Surrogate-model predictions

Within ML-predicted r2SCAN+rVV10, a tetragonal TaMoN(001)/cubic Co2MnSi(111) stack is found to have a work of separation of 2.68 J/m².

a rhombohedral Ni3Se2(10-11)/tetragonal NaMgAs(101) stack was studied in ML-predicted r2SCAN+rVV10 (remark: this method failed a lab check: work of separation), where its work of separation equals 0.73 J/m².

a bct In(001)/α-V3S(100) stack was studied in ML-predicted r2SCAN+rVV10, where its work of separation equals 2.23 J/m².

a hexagonal NbSi2(0001)/FeB-type TiB(210) stack was studied in ML-predicted r2SCAN+rVV10, where its work of separation equals 4.5 J/m².

a tetragonal TiAlN2(001) [rock salt (100)]/MgCu2-type NdPt2(111) stack was studied in ML-predicted r2SCAN+rVV10, where its work of separation equals 2.34 J/m².

a cubic SrPd2(100)/orthorhombic CaZrO3(010) stack was studied in ML-predicted r2SCAN+rVV10 (remark: this method failed a lab check: work of separation), where its work of separation equals 1.47 J/m².

a half-Heusler YPtSb(110)/trigonal BiPO4(10-10) stack was studied in ML-predicted r2SCAN+rVV10, where its work of separation equals 1.59 J/m².

a rhombohedral BaSiF6(11-20)/zircon-type YVO4(100) stack was studied in ML-predicted r2SCAN+rVV10, where its work of separation equals 0.39 J/m².

a MgCu2-type ZrW2(110)/rhombohedral LiNbO3(11-20) stack was studied in ML-predicted r2SCAN+rVV10 (remark: this method failed a lab check: work of separation), where its work of separation equals 2.85 J/m².

Within ML-predicted r2SCAN+rVV10, an orthorhombic MoP2(010)/hexagonal ScTe(10-13) stack is found to have a work of separation of 1.92 J/m².

Within ML-predicted r2SCAN+rVV10, a β-Co(111)/cubic SnF3(100) stack (remark: this method failed a lab check: work of separation) is found to have a work of separation of 0.46 J/m².

an orthorhombic ZrSi(001)/tetragonal AgGaSe2(101) stack was studied in ML-predicted r2SCAN+rVV10 (remark: this method failed a lab check: work of separation), where its work of separation equals 1.49 J/m².